Properties predicted by machine learning for known or invented materials (not simulated directly).

crystal  space group  method  ρ(300 K) [μΩ-cm]
LaScCu10  Pmmm, No. 47  ML-PBEsol with spin–orbit coupling  19.7